# Predictions of a model fitted to DFT for materials that may not exist

When Fm-3m MgS(100) on I4/mcm Ba3SiO5(112) is calculated with ML-r²SCAN+rVV10 (remark: this method failed a lab check), the work of separation per unit area is 0.5 J/m2.
We ran ML-HSE on LaScMg2O8 (F222) and found that its predicted E_gap is 5.0 eV.
When a (10-10)-oriented ZrTiIn surface (P6_3/mmc) is calculated with ML-r²SCAN, the WF is 4.0 eV.
We ran ML-r²SCAN on Be4OSe3 (P-43m) and found that its formation energy from the elements is -1.3 eV atom⁻¹.